ML estimates for known or invented materials (not first-principles results).

[ML-r2SCAN] La-Pd compound LaPd (Pm-3m), (110)-oriented surface: work function Φ = 2.7 eV